A fitted model's guesses for real and hypothetical materials (not first-principles results):

| Crystal | Symmetry | Functional | Result |
|---|---|---|---|
| CaNiV4O12 | C2 | ML-r²SCAN+U and HSE06 | largest longitudinal e 0.12 C/m² |
| In7Br9 | #205 | ML-r²SCAN+rVV10 shifted to the HSE06 gap | efficiency of an ideal solar cell 0.5 μm thick by direct absorption 12.7 % |
| Li3Pd4As4 | #71 | ML-r2SCAN | lowest plasma frequency 3.58 eV |
| Nb14Ni23Pt29Au | #1 | ML-r2SCAN | states at Fermi level 0.454 per eV per atom |
| Th2Zr11GaNi4Pt4 | I-42m | ML-r2SCAN | log moment slope with log volume 4.53 |
| CeMg2ScNbBO8 | #2 | ML-r²SCAN+U shifted to the HSE06 gap | onset of direct absorption at 1 per μm 2.31 eV |
| Rb2Li2USe4 | C2/m | ML-HSE06 | estimated least direct gap 2.48 eV |
| Sr3AgVO6 | #167 | ML-r2SCAN | Poisson ratio 0.313 |
| ZrSc2Ag6 | #12 | ML-r2SCAN | interband ε2 (5 eV) 7.74 |
| MnZrIn2N4 | #10 | ML-r2SCAN | resistivity times mean free path along best axis 26.8 ×10⁻¹⁶ Ω m² |
| V2OF5 | #1 | ML-HSE06 | largest atomic moment 1.41 μB |
| MgPbAl2O6 | #146 | ML-r²SCAN+U | electron density of states mass 0.39 m_e |
| Sr4In4Cu4S3O9 | #8 | ML-r²SCAN shifted to the HSE06 gap | onset of direct absorption at 1 per μm 1.90 eV |
| Ca4Mg2Cr7Co7 | #115 | ML-r2SCAN | highest plasma frequency 2.26 eV |
| Zn2Be8Se7S3 | #3 | ML-r²SCAN+rVV10 and r²SCAN | largest shear thickness coupling k2 0.4 % |
| VW4Ta2 | I41/acd | ML-r2SCAN | bulk over shear modulus 2.53 |